According to an ML model of a dielectric-dependent hybrid + spin-orbit coupling, β-AlxIn1−xGaO3 (x = 0.75)/β-Al0.5In0.25Ga1.25O3 grown on β-AlGaO3(−201) (remark: this method failed a lab check) has a conduction band offset ΔEc (positive if lower in β-Al0.75In0.25GaO3) of -0.25 eV.
At the ML model of a dielectric-dependent hybrid + spin-orbit coupling level, BaZrxTi1−xO3 (x = 0.75)/LaInO3 grown on KNbO3(001) (remark: this method failed a lab check) shows a conduction band offset ΔEc (positive if lower in BaZr0.75Ti0.25O3) of 0.91 eV.
At the ML model of a dielectric-dependent hybrid + spin-orbit coupling level, β-Al0.5In0.5GaO3/β-Al1.25In0.5Ga0.25O3 on β-Al0.5In0.25Ga1.25O3(−201) (remark: this method failed a lab check) shows a conduction band offset ΔEc (positive if lower in β-Al0.5In0.5GaO3) of 0.51 eV.
At the ML model of a dielectric-dependent hybrid + spin-orbit coupling level, PbZr0.25Ti0.75O3/K0.5Na0.5SbO3 on YAl0.5Lu0.5O3(001) (remark: this method failed a lab check) shows a conduction band offset ΔEc (positive if lower in PbZr0.25Ti0.75O3) of -1.59 eV.
According to an ML model of a dielectric-dependent hybrid + spin-orbit coupling, KTa0.75Nb0.25O3/PbSn0.5Ti0.5O3 on LaScO3(001) (remark: this method failed a lab check) has a conduction band offset ΔEc (positive if lower in KTa0.75Nb0.25O3) of 0.50 eV.
At the ML model of a dielectric-dependent hybrid + spin-orbit coupling level, SrHf0.25Ge0.75O3/SrHfO3 on LaSc0.25In0.75O3(001) (remark: this method failed a lab check) shows a conduction band offset ΔEc (positive if lower in SrHf0.25Ge0.75O3) of 2.01 eV.
At the ML model of a dielectric-dependent hybrid + spin-orbit coupling level, Sr0.5Ca0.5HfO3/LaSc0.5Y0.5O3 on BaTiO3(001) (remark: this method failed a lab check) shows a conduction band offset ΔEc (positive if lower in Sr0.5Ca0.5HfO3) of 0.66 eV.
According to an ML model of a dielectric-dependent hybrid + spin-orbit coupling, β-AlxIn1−xGaO3 (x = 0.5)/β-(InxGa1−x)2O3 (x = 0.25) grown on β-Al0.25In0.25Ga1.5O3(001) (remark: this method failed a lab check) has a conduction band offset ΔEc (positive if lower in β-Al0.5In0.5GaO3) of -0.29 eV.
According to an ML model of a dielectric-dependent hybrid + spin-orbit coupling, Ba0.5Sr0.5Zr0.75Ti0.25O3/PbZrxSn1−xO3 (x = 0.5) grown on KTaO3(001) (remark: this method failed a lab check) has a conduction band offset ΔEc (positive if lower in Ba0.5Sr0.5Zr0.75Ti0.25O3) of -0.50 eV.
According to an ML model of a dielectric-dependent hybrid + spin-orbit coupling, Sr0.5Pb0.5TiO3/PbSnO3 on LaAl0.25Sc0.75O3(001) (remark: this method failed a lab check) has a conduction band offset ΔEc (positive if lower in Sr0.5Pb0.5TiO3) of 0.12 eV.
At the ML model of a dielectric-dependent hybrid + spin-orbit coupling level, CaZrxTi1−xO3 (x = 0.75)/NaTaxSb1−xO3 (x = 0.5) grown on K0.5Ag0.5NbO3(001) (remark: this method failed a lab check) shows a conduction band offset ΔEc (positive if lower in CaZr0.75Ti0.25O3) of -0.29 eV.
According to an ML model of a dielectric-dependent hybrid + spin-orbit coupling, PbHfO3/KNbO3 grown on K0.5Ag0.5NbO3(001) (remark: this method failed a lab check) has a conduction band offset ΔEc (positive if lower in PbHfO3) of -0.93 eV.